Be10Al15Ga2B3S40 (P1) (at 300 K) was studied in ML-r2SCAN+rVV10, where its lattice thermal conductivity without isotope scattering equals 12.0 W/mK.
C₁₂H₁₁Br₂CuN₃ (P2₁, monoclinic) was studied in ML-r²SCAN, where its lattice contribution to the thermal conductivity at 300 K (directional average, single isotope per element, r2SCAN + BTE) equals 1.04 W/mK.
CuAl₃O₅ (P6₃/mmc, hexagonal) was studied in ML-r2SCAN+rVV10, where its formation energy from the elements equals -2.78 eV atom⁻¹.
Within ML-r2SCAN+rVV10 with HSE06 band edges, the cubic InP (110)/hexagonal Sc₂O₂S (0001) heterojunction is found to have an E_v(film) - E_v(substrate) of 0.81 eV.
Within ML-r2SCAN+rVV10 with HSE06 band edges, Fm-3m YP(100) on Pmc21 ScAlN2(100) [wurtzite (11-20)] (remark: this method failed a lab check) is found to have an electron injection barrier of 2.30 eV.
SrPaUS6 (P-31c) was studied in ML-r2SCAN+rVV10 (remark: without LO-TO splitting), where its highest phonon wavenumber at q = 0 (without LO–TO splitting) equals 354 cm⁻¹.
MgIn₂SiN₄ (Cm, monoclinic) (temperature: 300) was studied in ML-r2SCAN+rVV10, where its lattice contribution to the thermal conductivity at 300 K (directional average, single isotope per element, r2SCAN + BTE) equals 38 W/mK.
Within ML-r2SCAN with HSE06's shift, amorphous Nb₀.₅₃Zn₀.₄₇O₁.₀₇N₀.₄₈ (remark: a learned potential made the glass; this method failed a lab check) is found to have an estimated Tauc gap of 3.19 eV.
Mg₇Ti₈CdNi₂Pt₁₄ (Pmm2, orthorhombic) was studied in ML-r2SCAN+rVV10, where its B_0 equals 168 GPa.
Within ML-r2SCAN+rVV10, amorphous SrO-Ta₂O₅ (25.8 mol% Ta₂O₅, balance SrO) (remark: a learned potential made the glass) is found to have a Young modulus of 63 GPa.
A dilute Co impurity in fcc chromium was studied in ML-r²SCAN, where its dissolution energy from the elemental solute equals 0.49 eV.
amorphous TeO₂-BaO (29 mol% BaO, balance TeO₂) was studied in ML-r2SCAN with HSE06's shift (remark: a learned potential made the glass; this method failed a lab check), where its estimated Tauc gap equals 3.77 eV.